compound; space group; system; method; result
AgFeO2 (silver ferrite); R-3m, #166; -; ML-r2SCAN meta-GGA; direction-averaged coefficient of linear thermal expansion (CLTE) at 300 K 7.4 10⁻⁶/K
Ba18LuP11O48; Cm, #8; neutral V_O, O-rich conditions; ML-r2SCAN meta-GGA; formation enthalpy 3.14 eV
Y2TiNbGe2; P-4m2, #115; -; ML-r2SCAN meta-GGA; predicted band gap E_g 0.00 eV
cubic Cs2SnCl6(110)/cubic CaF2(111); -; -; ML-r²SCAN+rVV10 with HSE06 band edges; VBO (Cs2SnCl6 − CaF2) 1.44 eV